V_{Y}⁰ in PtY₂Si (space group Amm2) was studied in ML-DFT-r2SCAN, where its change of the net moment by a vacancy equals -0.004 μB.